Output of a DFT surrogate for materials that may not exist.

Task: estimate the ML-r2SCAN meta-GGA result for Sr6Ca2MgTe9 in P-3m1, no. 164.
Answer: high-frequency dielectric constant ε_∞ (r2SCAN) 5.66

Q: What does an ML model of the study of adsorption in HSE06 (starting from r²SCAN's structures) give for the (0001) surface plane of Hf2Ga3C4 in P6_3/mmc, no. 194?
A: The HSE06 adsorption energy of F is -1.17 eV.

Task: estimate the ML-r²SCAN+rVV10 result for the (0001) surface plane of BeZn3Cd2N4 in R3, no. 146.
Answer: ionization potential 4.26 eV

Q: What does ML-r²SCAN+rVV10 give for Cs2LiBeCuSb2 in P63mc?
A: The hole eff. mass is 0.48 m0.

Q: What does ML-r²SCAN+rVV10 give for non-crystalline In0.79Zn0.15Hf0.06O1.455 (remark: a learned potential made the glass)?
A: The formation energy per atom (E_form) is -1.89 eV per atom.

Task: estimate the ML-r²SCAN+rVV10 with HSE06 band edges result for a magnesium substitutional on indium (Mg_In) in AgZnInTe3 in Cm, no. 8 (in the growth limit that most favours this defect) (remark: further charges may be stable).
Answer: formation energy for E_F in the middle of the band gap 0.07 eV

Task: estimate the ML-r²SCAN+rVV10 result for C15H9NO4 in Pmc2_1, no. 26.
Answer: estimated band gap E_g 2.18 eV

Q: What does ML-r²SCAN+D4 give for the (100) surface plane of Tl2Mg4Cd2Te7 in I-4m2, no. 119?
A: The ionization potential is 5.40 eV.

Task: estimate the ML-r²SCAN+rVV10 with HSE06 band edges result for YSF(10-10) on a cubic GeTe(100) substrate.
Answer: valence band step from GeTe to YSF -2.81 eV

Q: What does ML-r²SCAN+rVV10 give for C10H10Br2Ta2O3 in P-1, no. 2?
A: The hole eff. mass is 8.4 m0.

Task: estimate the ML-r²SCAN with HSE06 band edges result for O vacancy in LiBTeO5 in Cc (in the growth that favours it most) (remark: further charges may be stable).
Answer: formation energy for E_F in the middle of the band gap 1.33 eV

Q: What does ML-r²SCAN+rVV10 give for Cs2Ag2TiTe4 in P4_2/mcm, no. 132 (remark: without LO-TO splitting)?
A: The highest Γ-point phonon frequency is 274 cm-1.

Task: estimate the ML-r²SCAN+rVV10 result for a SnO(001)/Sr3SiO5(101) junction (remark: this method failed a lab check).
Answer: ideal work of separation (W_sep) 0.58 J m⁻²

Task: estimate the ML-r2SCAN meta-GGA result for K2PtP2O7 in C2/c (remark: without LO-TO splitting).
Answer: highest Γ-point phonon frequency 1223 cm-1

Q: What does ML-r2SCAN meta-GGA give for non-crystalline Sn0.08Si0.62Te0.19Se0.11 (remark: a learned potential made the glass)?
A: The static dielectric constant is 15.9.

Task: estimate the ML-r2SCAN meta-GGA result for a neutral Se vacancy in Na3FrSe2 in Ibam (Se-rich).
Answer: ΔE_f 4.49 eV